Estimated by a model fitted to DFT

According to ML-predicted HSE06, the nearest-neighbour pair of the Cl-on-Si substitution and Ti occupying one Si site in 4H-SiC (P63mc) has a binding energy for Cl_Si(-1) + Ti_Si(-1) → Cl_Si–Ti_Si(-2) of 0.65 eV.